We used a machine-learned model to estimate what the named method would give for every value below; these are not calculations or measurements. Some random noise has been added.

Result for the nearest-neighbour pair of Sb at a site normally held by Si and interstitial Nb in SiGe, ordered as zinc blende (the real alloy is random), ML-estimated HSE06 level, neutral-pair binding energy: about 0.15 eV.
The ML-estimated r2SCAN+rVV10 number for the interfacial work of separation (both surfaces relaxed, impurity retained by the one that binds it more strongly) of Cu(001) deposited over 2.5 atoms/nm² of F on aluminium diboride-type MgB2(10-11) (remark: this method has passed no lab check, and failed one on pairs that react) is 1.7 J/m².
The value we adopt for the ML-estimated r2SCAN interfacial segregation energy of the S_Si substitutional defect at the interface of TiPdGe on Si(001) (remark: an idealized interface) is about -2.4 eV.
The ML-estimated r2SCAN interface segregation energy (referenced to the dopant inside the semiconductor, negative if the best interface site attracts it) for substitutional B at the junction of Ga (α-gallium) and SiGe(001) (remark: an idealized interface) is -0.4 eV.
The ML-estimated HSE06 data give the binding energy (separated minus paired, all defects neutral) for the nearest-neighbour pair of the Cl_i defect and Ta occupying one Si site in 3C-SiC as 2.3 eV.
The segregation energy (negative when the best interface site is more stable than a site inside the semiconductor) for interstitial S at the interface between TiPdGe and SiGe(001) (remark: an idealized interface), according to ML-estimated r2SCAN, is -2.98 eV.
The pair dissociation energy (energy needed to split the neutral pair into isolated neutral defects) for the 1NN complex of Hf occupying one Si site with Au at a site normally held by Si in silicon, according to ML-estimated HSE06, is 1.5 eV.
Within ML-estimated HSE06, the pair binding energy for Ti at an interstitial site directly beside the Bi_Ge substitutional defect in Ge (remark: all defects neutral) comes to about 0.3 eV.
The ML-estimated HSE06 pair binding energy (energy of the isolated neutral defects minus that of the neutral pair) for interstitial Zr paired with substitutional C on the Ge site at nearest-neighbour distance in Ge is 0.9 eV.
Applied to the Na-on-B substitution adjacent to a single Ti atom replacing B in zinc-blende BAs, ML-estimated HSE06 gives the pair stabilization energy (energy saved by combining two neutral defects into a neutral complex) as 2.45 eV.
Note on Ag(111) on rutile-type IrO2(110) with an amount of O equivalent to 1/4 ML between them (remark: not checked against measurements): impurity-modified work of separation with ML-estimated r2SCAN is 1.5 J/m².
The predicted relaxed work of separation for the Sb(0001)/B-ended ScB2(11-21) (aluminium diboride structure) boundary decorated with 4.8 atoms of H per square nanometre (remark: this method has passed no lab check, and failed one on pairs that react), using ML-estimated r2SCAN+rVV10, is about 0.7 J/m2.
Next is the Si-on-Ge substitution at the junction of BaSi and Ge(111) (remark: an idealized interface), where ML-estimated r2SCAN puts the interface segregation energy (referenced to the dopant inside the semiconductor, negative if the best interface site attracts it) at -0.1 eV.
With the ML-estimated r2SCAN functional, the segregation energy (minimum dopant energy over interface sites minus its energy within the semiconductor) for an extra Co atom between lattice sites at the buried interface of TaRu (relaxed from COD 1523017)-covered Si(111) (remark: an idealized interface) works out to -2.5 eV.
Result for the Sr(111)/TaN-ended Ta2N(-12-11) (ε-Fe2N structure) stack with Cl at a dose of 1.3e15 cm^-2 between the layers (remark: not checked against measurements), ML-estimated r2SCAN level, film-substrate work of separation (including relaxation, with the impurity remaining on the surface where it is more stable): 0.22 J/m².
